* amorphous Al50Mg22Zn17Y11 oxide: ML-r²SCAN+rVV10 (remark: a learned potential made the glass) volumetric mass density 3.70 g/cm^3